| Compound | Symmetry | System | Theory | Result |
|---|---|---|---|---|
| Li$_4$BaP$_2$ | No. 166 | (0001) surface | ML-r²SCAN+rVV10 | surface formation energy 0.57 J/m2 |
| Cs$_4$BaI$_6$ | No. 178 | - | ML-r²SCAN | hole eff. mass 5.0 m_e |